# Properties predicted by machine learning for materials that may not exist

Formula; Theory; Remark; Work per unit area to separate the interface into two free surfaces [J m-2]
Cm ScAl3N4(010) [wurtzite (11-20)] on P-31m Ta2N(0001); ML-r2SCAN+rVV10; this method failed a lab check; 3.59
tetragonal ZrAl3(001)/cubic BaO(100); ML-r2SCAN+rVV10; this method failed a lab check; 1.31
hexagonal PdTe(10-10)/cubic CaO(100); ML-r2SCAN+rVV10; this method failed a lab check; 0.41
InSe(0001) (P63/mmc)/SiO2(001) (P41212), coincidence cell 2; ML-r2SCAN+rVV10; this method failed a lab check; 0.63
Ibam SiSe2(110) on Pnma Ca2Ge(001); ML-r2SCAN+rVV10; this method failed a lab check; 0.59
R-3m AgScO2(0001) on Fd-3m Si(110), fit 2; ML-r2SCAN+rVV10; this method failed a lab check; 2.13
tetragonal KN3(100)/orthorhombic Zn2SnO4(001) [spinel (100)]; ML-r2SCAN+rVV10; this method failed a lab check; 0.84
orthorhombic Cu3Sn(001)/orthorhombic Mg2PN3(100); ML-r2SCAN+rVV10; this method failed a lab check; 1.06
cubic Bi2Sn2O7(110)/cubic ZnS(110); ML-r2SCAN+rVV10; this method failed a lab check; 0.55
tetragonal In(101)/hexagonal Zn(0001); ML-r2SCAN+rVV10; this method failed a lab check; 1.00
rhombohedral RbLaO2(10-14)/tetragonal RbN3(101); ML-r2SCAN+rVV10; this method failed a lab check; 0.40
cubic GaN(110)/orthorhombic MgB4(101); ML-r2SCAN+rVV10; this method failed a lab check; 2.25